Rough figures, taken from calculations and perturbed at random.

[approximate PBE0] The transition level below conduction band (-2/-3) for the F-vacancy pair (F(O)–V(O)) in alpha-aluminum oxide (remark: F_O–v_O(-2) has rearranged away from the named sites; at or just beyond a band edge in HSE06) is about 0.37 eV.
This section concerns the junction between AlxGa1−xN (x = 0.3125) and GaN, coherently strained to (0001)-oriented Mg0.0625Zn0.9375O (remark: this method failed a lab check: barrier for holes), whose hole barrier from the first layer into the second in approximate HSE06 + SOC is about -0.21 eV.
Here the hole barrier for orthorhombic Co2Si(100) deposited on orthorhombic Sb2S3(101) (remark: this method failed a lab check: a barrier's change between two metals on one substrate) is given by approximate r²SCAN+rVV10 with HSE06 band edges as 0.98 eV.
Using approximate r²SCAN+rVV10 with HSE06 band edges, we find that the hole barrier from the lower sheet into the upper for a PtSTe/WTe2 heterobilayer (remark: this method failed a lab check: barrier for holes) is about 1.07 eV.
Approximate hybrid DFT (HSE06) puts the binding energy (positive if they attract) (between neutral defects) for Be on In's site next to Mg on In's site in zinc-blende InP (F-43m) at about 0.67 eV.
The approximate HSE06 + SOC result for the electron barrier from the first layer into the second of the junction between InxGa1−xSb (x = 0.5) and GaSb, coherently strained to (001)-oriented GaSb is 0.16 eV.
